None of the values below was calculated or measured; each is a machine-learned estimate of what the named method would yield. Some random noise has been added.

Entry for the B_Si substitutional defect located at the Si(111)/Mo3Ga (relaxed from COD 4003990) boundary (remark: an idealized interface): ML-predicted r2SCAN dopant segregation energy (positive if the dopant prefers the semiconductor interior to every interface site) = -0.4 eV.
Next is a single Cl interstitial at the plane of contact between amorphous Hf0.9Si0.1O1.45N0.36 and SiGe(001) (remark: an idealized interface; a learned potential made the glass), where ML-predicted r2SCAN puts the best-site segregation energy (interface minus semiconductor interior) at -4.37 eV.
Note on one Cu atom in an interstitial position at the boundary between Si(111) and a film of IrGa (remark: an idealized interface): segregation energy (negative when the best interface site is more stable than a site inside the semiconductor) with ML-predicted r2SCAN is -1.4 eV.
The ML-predicted HSE06 neutral binding energy (referenced to the two isolated neutral defects, positive if pairing is favoured) for the nearest-neighbour pair of interstitial Pd and an extra Ru atom between lattice sites in Al2O3 (C2/m) is 1.86 eV.
When interstitial Zr sitting between the Hf5Ge3 film and the Si(110) surface (remark: an idealized interface) is treated with ML-predicted r2SCAN, the energy of segregation (dopant at the optimal interface site minus dopant in the semiconductor) is -3.2 eV.
Modelling a defect pair in Si2N2O (Cmc21) with substitutional P on the O site next to interstitial Mn with ML-predicted HSE06, one finds that the defect binding energy (pair and separate parts all uncharged, positive means bound) is about 4.3 eV.
Using ML-predicted r2SCAN+rVV10, we find that the film-substrate work of separation (including relaxation, with the impurity remaining on the surface where it is more stable) for the Al(111)-on-MoO2(010) (tugarinovite structure) interface carrying C impurities at 2.5e14 cm⁻² (remark: this method has passed no lab check, and failed one on pairs that react) is 2.63 J/m2.
What does ML-predicted HSE06 give for the pair binding energy (neutral charge states, negative if unbound) of a single Li interstitial in the first coordination shell of substitutional Ta on the Si site in ZrSiO4 (I41/amd)? about 0.8 eV.
What does ML-predicted HSE06 give for the pairing energy (isolated neutral defects minus neutral pair, positive if bound) of Si (Fd-3m) with As substituting for Si sitting right next to the Pd interstitial? about 0.13 eV.
According to ML-predicted HSE06, the interstitial trapping energy (energy before capture minus energy after, neutral charge states throughout) for an interstitial S atom attached to a vacancy with four Zn on neighbouring lattice sites in Ge equals 5.3 eV.
The ML-predicted r2SCAN functional places the bulk-to-interface segregation energy for one Co atom in an interstitial position at the interface that Si(111) forms with Pt2Ga3 (remark: an idealized interface) at -1.6 eV.
The pair binding energy (energy of the isolated neutral defects minus that of the neutral pair) obtained with ML-predicted HSE06 for the nearest-neighbour pair of H at an interstitial site and one Si atom in place of a host Y atom in bixbyite Y2O3 is 1.0 eV.
Method: ML-predicted HSE06; property: complex binding energy (sum of the two neutral formation energies minus that of the neutral pair); structure: Se on the As sublattice and substitutional Ca on the Ga site side by side in zinc-blende GaAs; value: about 1.96 eV.
